Surrogate-model predictions

- Pa-3 PdAs2(100) with a P63/mmc NbSe2(0001) overlayer: ML-estimated r2SCAN+rVV10 interfacial work of separation 0.69 J/m²
- P63/mmc Ti2AlC(0001) on P63/mmc Tl(10-11): ML-estimated r2SCAN+rVV10 interfacial work of separation 2.41 J/m²
- R-3c CaCO3(0001) with a P63/mmc C(0001) overlayer: ML-estimated r2SCAN+rVV10 (remark: this method failed a lab check: work of separation) interfacial work of separation 0.26 J/m²
- Pm-3m NdCd(100) with a P-421c Pd4Se(100) overlayer: ML-estimated r2SCAN+rVV10 interfacial work of separation 4.47 J/m²
- I41md NbAs(001) with a Pm-3m PrHg(110) overlayer: ML-estimated r2SCAN+rVV10 interfacial work of separation 2.79 J/m²
- R-3m HgIn(10-14) with a Fm-3m LaS(100) overlayer: ML-estimated r2SCAN+rVV10 interfacial work of separation 1.33 J/m²
- F-43m TaRuSb(100) with a Cmcm VB(010) overlayer: ML-estimated r2SCAN+rVV10 (remark: this method failed a lab check: work of separation) interfacial work of separation 3.53 J/m²
- Im-3m Cr(110) with a Fm-3m Ac(111) overlayer: ML-estimated r2SCAN+rVV10 interfacial work of separation 2.43 J/m²
- I4/mmm Pt2Si(101) on Pnma Mg2SiO4(100): ML-estimated r2SCAN+rVV10 (remark: this method failed a lab check: work of separation) interfacial work of separation 0.92 J/m²
- Pm-3m TbZn(110) on Pm-3m VIr3(100): ML-estimated r2SCAN+rVV10 interfacial work of separation 4.42 J/m²
- I4/mmm ZrAl3(001) with a Fm-3m HoAs(100) overlayer: ML-estimated r2SCAN+rVV10 interfacial work of separation 1.86 J/m²
- F-43m GaAs(100) with an Im-3m Cr(100) overlayer: ML-estimated r2SCAN+rVV10 (remark: this method failed a lab check: work of separation) interfacial work of separation 2.24 J/m²
- P6/mmm ZrB2(10-11) with a Fm-3m Pt(110) overlayer: ML-estimated r2SCAN+rVV10 interfacial work of separation 4.71 J/m²
- Ir(001) on a Ru-ended RuSi(111) substrate: ML-estimated r2SCAN+rVV10 (remark: this method has passed no lab check, and failed one on pairs that react) interfacial work of separation 4.42 J/m²
- R-3m CuAlO2(01-12) with a P63mc MoN(10-10) overlayer: ML-estimated r2SCAN+rVV10 (remark: this method failed a lab check: work of separation) interfacial work of separation 1.87 J/m²
- P42/nmc ZrO2(100) with a P-3m1 Nd2O2Se(0001) overlayer: ML-estimated r2SCAN+rVV10 interfacial work of separation 1.79 J/m²